Estimates, from a fitted model

For each compound: ML-estimated fundamental gap [eV]; ML-estimated Debye temperature Θ_D [K]; ML-estimated melting point T_m [kelvin]
Pnma BeGa$_2$O$_4$: 5.63 680 1895
Ca$_7$N$_5$PZr: 1.90 470 1853
GeCd0.2Pb0.8S3: 2.35 210 998
BaAl2PbS6: 2.71 230 1235
BiSeH: 0.75 160 621
La8Bi2S15: 1.66 270 1723
As$_3$Br$_4$Cl$_4$: 3.68 130 282
Ibam Na2Cu2SnS4: 1.76 260 1011